Surrogate-model predictions

| compound | theory | remark | ideal work of separation [J/m2] |
|---|---|---|---|
| CoSi₂(110)/Ti(101̄1) | ML-predicted r2SCAN+rVV10 | - | 4.7 |
| Hf₅Te₄(100)/Nb₃Sn(110) | ML-predicted r2SCAN+rVV10 | - | 2.8 |
| RuO₂(110)/CoSb₃(110) | ML-predicted r2SCAN+rVV10 | this method failed a lab check: work of separation | 1.8 |
| Cr₃C(010)/CuAu(110) | ML-predicted r2SCAN+rVV10 | - | 4.1 |
| Fd-3m YPt2(111) on Pm-3m RuAl(111) | ML-predicted r2SCAN+rVV10 | - | 4 |
| fluorite-type CeO₂(110) with a Pt(111) overlayer | ML-predicted r2SCAN+rVV10 | this method failed a lab check: a work of adhesion's change between two substrates | 1.3 |
| hexagonal GaN(0001)A/trigonal SiO₂(101̄0) | ML-predicted r2SCAN+rVV10 | - | 3.5 |
| Zr₂Si(101)/Na(110) | ML-predicted r2SCAN+rVV10 | - | 1.1 |
| P4/mmm CuAu(001) on Fm-3m Ni(110) | ML-predicted r2SCAN+rVV10 | - | 3.9 |
| P63/mmc Mg(0001) on P63/mcm Y5Ge3(10-10) | ML-predicted r2SCAN+rVV10 | - | 1.7 |
| Pnma LaRhO3(001) on F-43m CdTe(110) | ML-predicted r2SCAN+rVV10 | - | 0.7 |
| Fd-3m ZrMo2(100) on Pnma Ru4Si3(001) | ML-predicted r2SCAN+rVV10 | - | 4.4 |
| ZrGe₂(010)/Zr₅Al₃C(101̄0) | ML-predicted r2SCAN+rVV10 | - | 3.3 |
| HfTe₂(0001)/TiSb₂(101) | ML-predicted r2SCAN+rVV10 | - | 0.5 |
| Sr₂NI(0001)/Lu₂Ti₂O₇(110) | ML-predicted r2SCAN+rVV10 | - | 0.2 |
| ZrTe(101̄0)/Sb₂Se₃(100) | ML-predicted r2SCAN+rVV10 | this method failed a lab check: work of separation | 0.3 |